At the ML-r2SCAN meta-GGA level, the WTmB2(0 0 1) surface in Pnma shows a work function of 3.70 eV.